# ML estimates for materials that may not exist (not calculations)

According to ML-DFT-r2SCAN, Nb$_5$VRh$_2$ intermetallic in #148 has a shear modulus G of 89 GPa. At the ML-r2SCAN+U+rVV10 level, Sr9CaMg3Ni3F32 in P-1 shows a shear modulus G of 40.4 GPa. According to ML-r2SCAN+D4, V$_{15}$CsSe$_{16}$ (vanadium cesium selenide) in #8 has a shear modulus G of 40.1 GPa. According to ML-r2SCAN+rVV10, Ba$_2$CdO$_3$ (barium cadmium oxide) in #12 has a shear modulus G of 30.1 GPa. At the ML-r2SCAN+rVV10 level, Sb$_2$Po$_2$S in #166 shows a shear modulus G of 20.5 GPa. According to ML-DFT-r2SCAN, Ti2W3Mo5Re4 in P4/mmm has a shear modulus G of 143 GPa. At the ML-DFT-r2SCAN level, RhAuZn$_2$ intermetallic in #123 shows a shear modulus G of 62 GPa. According to ML-DFT-r2SCAN, ScPtB$_4$ (scandium platinum boride) in #55 has a shear modulus G of 116 GPa. At the ML-DFT-r2SCAN level, Ho$_2$Mn$_3$CoAs$_2$S in #65 shows a shear modulus G of 57 GPa. At the ML-DFT-r2SCAN level, Li$_2$PaSbO$_6$ in #48 shows a shear modulus G of 69 GPa. At the ML-DFT-r2SCAN level, Sr$_2$Pd$_6$As (strontium palladium arsenide) in #12 shows a shear modulus G of 29.8 GPa. According to ML-DFT-r2SCAN, Ca2Y8MnSi18 in P31m has a shear modulus G of 56 GPa.